Machine-learning estimates, not calculations

Within ML-estimated r²SCAN+rVV10, cubic CdS(110) deposited on cubic Ba$_{2}$MgWO$_{6}$(111) is found to have a work of separation W$_{sep}$ of 0.85 J m-2.
cubic SnF$_{3}$(100) deposited on cubic TiPtGe(110) was studied in ML-estimated r²SCAN+rVV10, where its work of separation W$_{sep}$ equals 1.23 J m-2.